Machine-learning estimates for possibly hypothetical materials:

ML-r2SCAN meta-GGA run on Ba2Ge (space group Pnma) finished: directionally averaged lattice thermal conductivity κl at 300 K for a monoisotopic composition (Peierls–Boltzmann equation, r2SCAN) = 0.8 W m⁻¹ K⁻¹
ML-r²SCAN+rVV10 run on two-layer Nb3TeCl7 (remark: this method failed a lab check) finished: work of adhesion = 0.24 J/m²
ML-r²SCAN+rVV10 with HSE06 band edges run on Ir(001) coating on paratellurite-type TeO2(100) finished: n-type barrier height = 2.4 eV
ML-RPBE run on (001)-oriented Lu3Ag3Ga8 surface (space group Immm) finished: *CO adsorption energy ΔE from RPBE = -1.0 eV
ML-r²SCAN+rVV10 run on Ba3Al9NiW6 (space group Pmmm) finished: modulus of elasticity in shear = 52 GPa
ML-r2SCAN meta-GGA run on Si–Sc–O–N glass (34.3 at.% Si, 2.6 at.% Sc, 44.2 at.% O and 18.9 at.% N) (remark: a learned potential made the glass) finished: estimated gap with tail states = 3.3 eV
ML-r2SCAN meta-GGA run on FrAlF4 (space group Pnma) finished: high-frequency dielectric constant = 2.1
ML-r2SCAN meta-GGA run on Ge22As15Se26S37 glass (at.%) (remark: a learned potential made the glass) finished: static dielectric constant ε0 = 8
ML-r²SCAN+rVV10 run on amorphous Na81Sr11Zn8 oxynitride with 27% N (remark: a learned potential made the glass) finished: mass density = 3.2 g cm⁻³
ML-r2SCAN meta-GGA run on Ba2HfOS3 (space group I4/mmm) finished: ε_elec from r2SCAN = 5.4
ML-r2SCAN meta-GGA run on lanthanum in platinum at 650 K finished: free energy of grain boundary segregation = -1.4 eV
ML-r²SCAN with HSE06 band edges run on ordered Hf0.5Ti0.5S2 (space group Cmmm), Hf-site Fe (remark: further charges may be stable) finished: charge-state transition level (0/-1) referenced to the VBM = 0.2 eV
ML-r2SCAN meta-GGA run on La10Sn4N3 (space group I4/mmm) finished: estimated band gap = 0.0 eV
ML-DD-RSH-CAM run on MgSiO3 (space group Pbca), Mg-site Li (remark: further charges may be stable) finished: charge-state transition level (0/-1) referenced to the VBM = 3.0 eV
ML-r²SCAN, quasi-harmonic to first order run on MgSe (space group F-43m) finished: r²SCAN orientation-averaged coefficient of linear thermal expansion at 300 K = 6 ×10⁻⁶ K⁻¹
ML-r2SCAN meta-GGA run on (102)-oriented BeAl2GeN4 surface (space group I-42m), from the bulk band edges finished: valence band maximum below the vacuum level = 6.5 eV
ML-r2SCAN meta-GGA run on Zr5In2C3H2 (space group P3m1) finished: estimated band gap = 0.0 eV
ML-DFT (PBEsol) run on La3Rh2Si3 (space group Pnma) finished: electrical resistivity at 300 K = 197 μΩ-cm
ML-r²SCAN with HSE06 band edges run on Pb2O(GeN2) (space group R-3m), Pb self-interstitial, under the most favorable growth conditions for the defect (remark: further charges may be stable) finished: defect formation energy at mid-gap = 3.5 eV
ML-r²SCAN+rVV10 with HSE06 band edges run on C15 HfMo2(111) on a TiO2(101) (P42/mnm) substrate (remark: this method failed a lab check) finished: n-type barrier height = 0.5 eV
ML-RPBE run on (152)-oriented Rh4SnAs3 surface (space group Imm2) finished: adsorption energy of atomic chlorine at the GGA-RPBE level = -0.6 eV
ML-r²SCAN+rVV10 run on Re(0001) on KBr(001) (rock salt structure) (remark: this method failed a lab check) finished: interfacial work of separation = 0.5 J/m²
ML-r2SCAN meta-GGA run on Zr2TiZnN (space group P4/mmm) finished: electrical resistivity at 300 K = 49 μΩ-cm
ML-r²SCAN+rVV10 run on La2ScAs3 (space group R3m) finished: estimated band gap = 0.0 eV